Cs7NbIn3As5 (P-1), at 300 K / ML-r2SCAN+rVV10 / anharmonic linewidth/frequency (heat-capacity-weighted, %) 4.67